Compound & Space group & System & Theory & Remark & Result \\
\hline
Ru(0001) bonded to rhombohedral perovskite-type LaAlO₃(112̄0) & - & - & ML-r2SCAN+rVV10 & this method failed a lab check & work of separation W_sep 1.52 J m-2 \\
monolayer GaSe on NbS2 & - & - & ML-r2SCAN+rVV10 & - & work of adhesion W_adh for rigid separation 0.27 J m-2 \\
Os(0001) bonded to FeB-type TiB(210) & - & - & ML-r2SCAN+rVV10 & this method failed a lab check & work of separation W_sep 5.15 J m-2 \\
Gd3CS6I & P21 & (100) surface & ML-r2SCAN & - & IP 6.15 eV \\
non-crystalline Sn₂₀.₉Zn₆.₄Si₅.₇Hf₂.₅O₆₄.₅ & - & - & ML-r2SCAN+rVV10 & a learned potential made the glass & Young's modulus E 113 GPa \\
hexagonal lithium iron dioxide (LiFeO₂) & P6₃/mmc & (101̄1) slab, from the bulk band edges & ML-HSE06 & - & IP 5.76 eV \\
orthorhombic Li₅PS₄Cl₂ (010) surface & Amm2 & - & ML-r2SCAN+rVV10 & - & IP 6.39 eV \\
triclinic LaCrGa₂Fe₂O₈ & P1̄ & - & ML-r2SCAN+U & - & electron effective mass m* 0.73 mₑ \\
bilayer VOH3 & - & - & ML-r2SCAN+rVV10 & this method failed a lab check & ideal work of separation 0.506 J m-2 \\
tetragonal CaZr₆Ni₂₃Sn₂ & I422 & - & ML-HSE06 with spin-orbit coupling & - & estimated band-gap energy 0.00 eV \\
VPt2 on CdSe(10-10) & - & - & ML-r2SCAN & - & interfacial energy per unit area (γ_int) 1.25 J m-2 \\
ScCo on BP(110) & - & - & ML-r2SCAN & - & interfacial energy per unit area (γ_int) 0.51 J m-2 \\
non-crystalline NiSiN (atomic ratio Ni:Si:N = 8:58:34, 2.763 g/cm3) & - & - & ML-r2SCAN+rVV10 & a learned potential made the glass & formation energy relative to the pure elements -0.51 eV/atom \\
orthorhombic LuTiSbO₆ & Fmm2 & - & ML-r2SCAN & - & electron effective mass m* 1.54 mₑ \\
amorphous Si79Al21 oxynitride with 20% N & - & - & ML-r2SCAN & a learned potential made the glass & energy of formation (E_form) -2.50 eV/atom \\
hexagonal YAl₃C₃ & P6₃/mmc & neutral vacant C site, carbon chemical potential at its upper limit & ML-r2SCAN & - & formation energy 1.72 eV \\
InGaN (In fraction 0.0625)/AlGaN (Al fraction 0.6875) heterojunction, pseudomorphic on Cd₀.₁₈₇₅Zn₀.₈₁₂₅O(0001) & - & - & ML-HSE06 + SOC & this method failed a lab check & hole barrier from the first layer into the second layer 0.30 eV \\
monoclinic Sr₃Ga₃N₅ & C2/c & - & ML-r2SCANh & - & estimated band-gap energy 2.71 eV \\
BeZn3Cd3HgS8 & P-3 & Y on Cd's site, in the growth that favours it most & ML-r2SCAN+rVV10 with HSE06 band edges & further charges may be stable & defect formation energy with EF halfway between the VBM and CBM 0.87 eV \\
Sc3Mg2In3 & Immm & - & ML-r2SCAN & - & bare plasma frequency ωpl 3.14 eV \\
Al0.125Ga0.875As0.375Sb0.625/GaAs on InP(001) & - & - & ML-HSE06 + SOC & this method failed a lab check & hole barrier from the first layer into the second layer 0.29 eV \\
Ti3AlC2 on GaN(000-1) & - & - & ML-r2SCAN with HSE06 band edges & this method failed a lab check & Schottky barrier to the conduction band 0.32 eV \\
2L-TiNbS₄ & - & - & ML-r2SCAN+rVV10 & this method failed a lab check & ideal work of separation 0.349 J m-2 \\
amorphous Te58Zr42 oxide & - & - & ML-r2SCAN & a learned potential made the glass & zero-frequency dielectric constant 18.4 \\
monoclinic C₁₄H₈N₆O₂ & P2₁/c & - & ML-r2SCAN+rVV10 & - & valence-band hole effective mass 5.4 mₑ \\
orthorhombic RhIr₂Al₈ & Immm & - & ML-r2SCAN & - & electron-phonon resistivity at 300 K 21.2 μΩ-cm \\
Zr2SI2 & R3m & (0001) surface & ML-r2SCAN+rVV10 & - & surface energy σ 0.15 J m-2 \\
bcc V(100)/hexagonal MoSe₂(0001) Schottky contact & - & - & ML-r2SCAN+rVV10 with HSE06 band edges & this method failed a lab check & Schottky barrier to the conduction band 0.66 eV \\
tetragonal Ca₃La₅In₂Co₅ & P4/mmm & - & ML-r2SCAN+rVV10 & - & formation energy per atom -0.11 eV/atom \\
BiScGa2S6 & C2/c & - & ML-r2SCAN & - & shear modulus 26.5 GPa \\
triclinic NiSe₂O₇ & P1̄ & temperature: 300 K & ML-r2SCAN & - & lattice contribution to thermal conductivity in the isotopically pure limit 2.23 W/m·K \\
trigonal Cs₉LiCe₂Pb₃Se₁₂ & P3̄m1 & - & ML-HSE06 & - & estimated band-gap energy 1.56 eV \\